Values estimated by a neural network:

Q: What does ML-DD-r²SCANH with spin-orbit coupling give for Br15P15S16Te2 (No. 1)?
A: The estimated bandgap is 2.57 eV.

Task: estimate the ML-DFT (r2SCAN) result for a dilute Cu solute in Ag (Fm-3m).
Answer: impurity solution energy relative to its pure element 0.42 eV

Task: estimate the ML-hybrid DFT (HSE06) result for a (1 0 3) slab of AuCa2F8La (No. 139) (from the bulk band edges).
Answer: E_vac − E_VBM 6.46 eV

Task: estimate the ML-DFT (r2SCAN) result for Ta dissolved in Ni at 850 K.
Answer: free energy change per solute atom on segregation from the bulk to grain boundaries -0.50 eV

Q: What does an ML model of a calculation of effective masses (r²SCAN on HSE06's structure, without spin-orbit coupling) give for HgTe4Zn3 (No. 215)?
A: The average effective mass of holes is 0.47 m0.

Task: estimate the ML-r²SCAN+rVV10 result for the bcc tungsten(100)/sodium chloride (100) interface (remark: this method failed a lab check).
Answer: work per unit area to separate the interface into two free surfaces 0.61 J/m2

Task: estimate the ML-DFT (r2SCAN) result for CMnNi (No. 139).
Answer: E_f 0.04 eV per atom

Task: estimate the ML-hybrid DFT (HSE06) result for BeH6KPb (No. 5).
Answer: estimated bandgap 2.78 eV